Estimates for ideal, clean interfaces

| crystal | functional | remark | result |
|---|---|---|---|
| fcc Cu(111) on an orthorhombic GdAlO3(110) substrate | surrogate r²SCAN+rVV10 | this method failed a lab check: work of separation | work of separation per unit area 1 J/m² |
| Pm-3m Pd3Sn(100) on Pm-3n W(100) | surrogate r²SCAN+rVV10 | - | work of separation per unit area 4.84 J/m² |
| Ca(111) on B-ended TiB2(0001) (aluminium diboride structure) | surrogate r²SCAN+rVV10 | this method has passed no lab check, and failed one on pairs that react | interface separation energy 3.71 J/m² |
| cubic YZn(110) on a cubic SnF3(110) substrate | surrogate r²SCAN+rVV10 | this method failed a lab check: work of separation | work of separation per unit area 2.5 J/m² |